Estimates, from a fitted model

# ML-estimated Debye temperature [kelvin]; ML-estimated Young's modulus [GPa]; ML-estimated volume per atom [Å³]
Ge2PdPt [P63/mmc]: 282 147 16.00
GaPd2O: 241 113 13.11
Nb20.4Ru5.3Fe0.4Ge3.9: 404 266 16.58
Cr2S3O9: 381 62 13.43
CsRu2As2: 217 68 23.8
Ba0.63Sr0.37LaNiO4: 364 150 13.67
Lu2NiGa8: 294 121 17.38
EuBe4P12: 481 121 16.87
CePt2Sn: 199 111 21.0
Ba0.86Eu0.14Pb3: 128 45.0 32.5
Sn2Sb: 194 64 28.4
LaP2Ir2: 302 187 17.38
Sb2CoPd: 270 134 18.40
Cu7Sn [Fm-3m]: 323 133 12.94
Mn3Si2Se6: 200 48.0 22.9
Bi2PdAl: 147 47.1 24.5
Ru2Pb2Se7: 177 58 22.9
SrMn2S3: 316 79 21.4
CrF6 (chromium hexafluoride): 226 19.0 13.44
YTa3S6: 329 139 19.34
FeGePd5: 289 164 14.50
La5AgRh3: 149 42.5 26.0
La2.55Gd0.45Ni2B2N2.9: 340 172 13.99
ordered NbMo0.5W0.5: 333 218 16.67